RbSnOAs [Pca21] by ML-r2SCAN => density of states effective mass for electrons 0.262 m_0
Cs2WS4 [Pnma] by ML-HSE06 => estimated minimum direct band gap with spin-orbit coupling 2.94 eV
In11Sb [P6/mmm] by ML-r2SCAN => electronic density of states at the Fermi level N(E$_{F}$) 0.441 per eV per atom
La$_{2}$ZnPt$_{3}$O$_{10}$ [P2$_{1}$2$_{1}$2, #18] by ML-r2SCAN => mean LO phonon frequency ω$_{LO}$ 41.5 meV
Ti$_{8}$MnAl$_{2}$Rh$_{9}$W$_{2}$ [R3m, #160] by ML-r2SCAN => ε$_{2}$^inter(5 eV) 12.8
La$_{2}$O$_{2}$Se(0001) [P$\bar{3}$m1] covered by TbHg(110) [Pm$\bar{3}$m] by ML-r2SCAN+rVV10 with HSE06 band edges (remark: this method failed a lab check; 4f levels left out) => E$_{F}$ − E$_{v}$ at the interface 2.69 eV
KLuO$_{2}$ [R$\bar{3}$m, #166] by ML-r2SCAN => index of refraction (n) 1.84
GdAuAl4Ge2 [R-3m] by ML-r2SCAN => ε$_{2}$^inter(1 eV) 12.7
C5H11CdNO7S [P21] by ML-r2SCAN+rVV10 shifted to the HSE06 gap => absorption coefficient at 589 nm from direct transitions 0.0 per μm
Co–Fe–Zr amorphous alloy (43 at.% Co, 30 at.% Fe and 27 at.% Zr) by ML-r2SCAN (remark: a learned potential made the glass) => average number of nearest neighbors per atom 12.4
LaCeO$_{2}$Cl$_{2}$ [P4mm, #99] by ML-r2SCAN+rVV10 => hole DOS effective mass 14.9 m_0
Dy$_{6}$SbO$_{12}$ [R$\bar{3}$, #148] by ML-r2SCAN => modulus of elasticity in tension 188 GPa
ZnInGaTe$_{2}$O$_{2}$ [P1, #1] by ML-r2SCAN+rVV10 shifted to the HSE06 gap => direct absorption edge (α = 1 μm⁻¹) 1.86 eV
Sr$_{8}$Tc$_{3}$WO$_{16}$ [I$\bar{4}$, #82] by ML-r2SCAN => stiffness matrix element C$_{66}$ 61.5 GPa
Ni$_{8}$Ga$_{2}$Te [C2/m, #12] by ML-r2SCAN => volume-normalized absorption cross section of a small nanosphere in water (700–1350 nm) 5.00 μm²/μm³
γ-Be$_{2}$(BO$_{3}$)F by ML-r2SCAN shifted to the HSE06 gap => zero-frequency electronic birefringence Δn(0) 0.054